Read every value below as a machine-learned estimate of what the stated method would give, not as a calculation or measurement. Some random noise has been added.

The surrogate r2SCAN+rVV10 result for the work of separation of the interface between Sn(100) and Ni2B(101) (CuAl2 structure) containing 11.3 atoms of Cl per square nanometre (remark: this method has passed no lab check, and failed one on pairs that react) is 0.91 J/m².
For the separation energy per unit area (after relaxation, impurity kept on the side that minimizes the energy) for the Sb(0001)-on-wurtzite-type ZnO(10-10) interface carrying F at 3.0 atoms per nm² (remark: not checked against measurements), the surrogate r2SCAN value is 0.54 J/m2.
Entry for an overlayer of Na(110) on Si-ended CoSi(111) (FeSi structure) with a sheet density of 8.3e14 H atoms per cm² at the buried interface (remark: not checked against measurements): surrogate r2SCAN relaxed work of separation (cost per unit area of detaching the film, with the impurity on the more favourable face) = 1.3 J/m2.
For the relaxed separation work of Au(001) deposited over 3.0e14 atoms/cm² of S on Si-ended FeSi-type CoSi(111) (remark: this method has passed no lab check, and failed one on pairs that react), surrogate r2SCAN+rVV10 yields 1.7 J/m2.
The surrogate r2SCAN+rVV10 relaxed film-substrate work of separation for K(110) in contact with Ni2Si(100) (Co2Si structure) across an interface containing 8.5e14 H atoms per square centimetre (remark: this method has passed no lab check, and failed one on pairs that react) is 1.28 J/m2.
Here the relaxed separation work for Sn(100) on α-MoB-type WB(110) with 8.9e14 H atoms per square centimetre trapped beneath the film (remark: this method has passed no lab check, and failed one on pairs that react) is given by surrogate r2SCAN+rVV10 as 1.0 J/m².
The surrogate r2SCAN+rVV10 functional places the work of separation (relaxed separated slabs minus the joined interface, per unit area, with the impurity on its preferred side) for Co(0001) on SiO2(0001) (quartz structure) with N at an areal density of 13.0 nm^-2 between them (remark: this method failed a lab check: a work of adhesion's change between two substrates) at about 0.3 J/m2.
The surrogate r2SCAN result for the impurity-modified work of separation of an overlayer of Ru(0001) on Nb2O5(111) (B-type pentoxide structure) with 9.9 S atoms per square nanometre at the buried interface (remark: not checked against measurements) is 0.2 J/m2.
With surrogate r2SCAN, the relaxed interfacial work of separation for the In(101)/ζ-Fe2N-type Mo2C(111) junction incorporating 11.2 atoms of Al per square nanometre (remark: not checked against measurements) is 1.2 J/m2.
Here the relaxed work of separation (impurity left on the energetically preferred surface) for the CoAl(110)/TiC(001) (rock salt structure) boundary decorated with P at a dose of 1.8e14 cm^-2 (remark: not checked against measurements) is given by surrogate r2SCAN as about 1.8 J/m².
For an overlayer of Cu(111) on trigonal boria-type B2O3(01-11) with 6.4 atoms of N per square nanometre at the buried interface (remark: this method failed a lab check: a work of adhesion's change between two substrates), the relaxed work of separation expected from surrogate r2SCAN+rVV10 is 0.4 J/m2.
We consider the Sb(0001)-on-B-ended aluminium diboride-type HfB2(0001) interface carrying H at 12.7 atoms per nm² (remark: this method has passed no lab check, and failed one on pairs that react), for which the surrogate r2SCAN+rVV10 relaxed work of separation is 0.67 J/m².
For the relaxed adhesion energy (work per area to split the interface, minimized over which surface keeps the impurity) of the Nb(110)/Ta2C(01-11) (anti-CdI2 structure) interface after the addition of 6.9 atoms/nm² of Cr (remark: not checked against measurements), surrogate r2SCAN yields about 4.08 J/m².
At the surrogate r2SCAN+rVV10 level, the separation energy per unit area (after relaxation, impurity kept on the side that minimizes the energy) for CuPd(110) on rutile-type MgF2(101) with an amount of F equivalent to 0.44 ML between them (remark: this method failed a lab check: a work of adhesion's change between two substrates) is 1.1 J/m2.
Turning to Pt(001) on PtCoO2(11-20) (delafossite structure) with 11.6 atoms/nm² of Si where the two meet (remark: not checked against measurements), the surrogate r2SCAN interfacial work of separation (both surfaces relaxed, impurity retained by the one that binds it more strongly) amounts to 2.45 J/m2.
